Within an ML model of a dielectric-dependent hybrid+SOC, SrGeO3/PbTiO3 on K0.5Ag0.5Ta0.75Sb0.25O3(001) (remark: this method failed a lab check) is found to have a CBO (PbTiO₃ relative to SrGeO₃) of 1.29 eV.
BaSnO3/LaAl0.25Sc0.75O3 on SrTiO3(001) was studied in an ML model of a dielectric-dependent hybrid+SOC (remark: this method failed a lab check), where its CBO (LaAl₀.₂₅Sc₀.₇₅O₃ relative to BaSnO₃) equals 3.28 eV.
Within an ML model of a dielectric-dependent hybrid+SOC, CaSnO3/Na0.5Ag0.5TaO3 on LSAT(001) (remark: this method failed a lab check) is found to have a CBO (Na₀.₅Ag₀.₅TaO₃ relative to CaSnO₃) of -0.67 eV.
SrSnO₃/LaScO₃ on a (001) Ba₀.₅Pb₀.₅TiO₃ substrate was studied in an ML model of a dielectric-dependent hybrid+SOC (remark: this method failed a lab check), where its CBO (LaScO₃ relative to SrSnO₃) equals 2.48 eV.
Within an ML model of a dielectric-dependent hybrid+SOC, LaSc₀.₂₅Al₀.₇₅O₃/AgTaO₃ on a (001) NaTaO₃ substrate (remark: this method failed a lab check) is found to have a CBO (AgTaO₃ relative to LaAl₀.₇₅Sc₀.₂₅O₃) of -2.18 eV.
Within an ML model of a dielectric-dependent hybrid+SOC, AgNb₀.₂₅Ta₀.₇₅O₃/Pb₀.₅Sr₀.₅ZrO₃ on a (001) SrTiO₃ substrate (remark: this method failed a lab check) is found to have a CBO (Sr₀.₅Pb₀.₅ZrO₃ relative to AgTa₀.₇₅Nb₀.₂₅O₃) of 1.51 eV.
Within an ML model of a dielectric-dependent hybrid+SOC, LaY₀.₅Sc₀.₅O₃/Y₀.₅La₀.₅ScO₃ on a (001) K₀.₅Na₀.₅Ta₀.₅Nb₀.₅O₃ substrate (remark: this method failed a lab check) is found to have a CBO (La₀.₅Y₀.₅ScO₃ relative to LaSc₀.₅Y₀.₅O₃) of -0.27 eV.
Within an ML model of a dielectric-dependent hybrid+SOC, BiSc₀.₇₅Al₀.₂₅O₃/CaSnO₃ on a (001) SrTiO₃ substrate (remark: this method failed a lab check) is found to have a CBO (CaSnO₃ relative to BiAl₀.₂₅Sc₀.₇₅O₃) of 0.09 eV.
Within an ML model of a dielectric-dependent hybrid+SOC, β-AlGaO₃/β-Ga₁.₂₅Al₀.₇₅O₃ on a (001) β-Al₁.₅In₀.₂₅Ga₀.₂₅O₃ substrate (remark: this method failed a lab check) is found to have a CBO (β-Al₀.₇₅Ga₁.₂₅O₃ relative to β-AlGaO₃) of -0.29 eV.
Within an ML model of a dielectric-dependent hybrid+SOC, CaSn₀.₇₅Zr₀.₂₅O₃/PbTi₀.₂₅Hf₀.₇₅O₃ on a (001) LaScO₃ substrate (remark: this method failed a lab check) is found to have a CBO (PbHf₀.₇₅Ti₀.₂₅O₃ relative to CaZr₀.₂₅Sn₀.₇₅O₃) of -0.62 eV.
Within an ML model of a dielectric-dependent hybrid+SOC, LaInO₃/Ba₀.₅Sr₀.₅Zr₀.₇₅Sn₀.₂₅O₃ on a (001) Sr₀.₅Pb₀.₅HfO₃ substrate (remark: this method failed a lab check) is found to have a CBO (Ba₀.₅Sr₀.₅Zr₀.₇₅Sn₀.₂₅O₃ relative to LaInO₃) of 0.51 eV.
SrGe₀.₅Sn₀.₅O₃/PbTiO₃ on a (001) KTaO₃ substrate was studied in an ML model of a dielectric-dependent hybrid+SOC (remark: this method failed a lab check), where its CBO (PbTiO₃ relative to SrSn₀.₅Ge₀.₅O₃) equals 0.47 eV.